Estimates, from a fitted model

-- ML-estimated formation energy of Si₂Pt₇ is -0.57 eV/atom
-- ML-estimated formation energy of Ba₂Nb₂O₇ [P2₁] is -3.18 eV/atom
-- ML-estimated formation energy of Co3I8Na2 is -0.70 eV/atom
-- ML-estimated formation energy of Cu2Sn0.6Si0.4S3 is -0.53 eV/atom
-- ML-estimated formation energy of ZrP₃ is -0.85 eV/atom
-- ML-estimated formation energy of KNdI4 is -1.74 eV/atom
-- ML-estimated formation energy of YZn₄ is -0.37 eV/atom
-- ML-estimated formation energy of Li₁₅Ge₄ is -0.31 eV/atom
-- ML-estimated formation energy of Cu5As2O10 is -1.09 eV/atom